Crystal; Symmetry; System; Method; Remark; Result
BaSr2Ti2O7; R32; -; ML-r2SCAN meta-GGA; -; hole eff. mass (ab plane) 2.19 m0
silver sodium nitrite; #2; -; ML-r²SCAN+U; -; average elastic wave velocity vm 2.01 km s⁻¹
ScHfPdPt; #67; -; ML-r2SCAN meta-GGA; -; electronic density of states N(EF) with SO coupling 0.69 per eV per atom
Ca2InCo2; C2/c; -; ML-r2SCAN meta-GGA; -; average volume per atom 22.0 Å³ per atom
SrMg2Si2; P21/m; -; ML-r2SCAN meta-GGA; -; absorption cross section per unit volume of a small sphere in water from 400 to 700 nm 8.52 μm²/μm³
Zn5GaCu12MoO20; #155; -; ML-r2SCAN meta-GGA; -; ferromagnetic stabilization energy relative to the lowest competing magnetic order -25 meV per magnetic atom
ZnFeMnO4; #74; -; ML-r²SCAN+U; -; effective mass of holes in the c direction 1.60 m0
Y3Mg3Co2Zn; #189; -; ML-r2SCAN meta-GGA; -; reflectivity at the dip 58.5 %
CaO2Au3; P6/mmm; -; ML-r2SCAN meta-GGA; -; estimated band gap in the presence of spin-orbit coupling 0.00 eV
Au2GaSn; #59; -; ML-r2SCAN meta-GGA; -; bulk-to-shear modulus ratio 4.32
TaPd6Te; #123; -; ML-r2SCAN meta-GGA; -; absorption cross section per unit volume of a small sphere in water from 400 to 700 nm 11.1 μm²/μm³
Mg3NiS4; #215; -; ML-r²SCAN shifted to the HSE06 gap; -; estimated absorption edge offset above Eg 0.122 eV
YLi2InO4; #164; at 300 K; ML-r2SCAN meta-GGA; -; κ_lat (grain size 100 nm) 5.3 W m-1 K-1
MnPdIrO6; #163; -; ML-r²SCAN+U; -; product of bulk resistivity and mean free path (ρ0λ) along the optimal axis 88 ×10⁻¹⁶ Ω m²
amorphous 91SiO2–9ZnO (mol%); -; -; ML-r²SCAN with HSE06's shift; "a learned potential made the glass; this method failed a lab check"; n (λ = 633 nm) 1.484
RbI2; C2/m; -; ML-r²SCAN+SOC; -; VB spin splitting 0.00 meV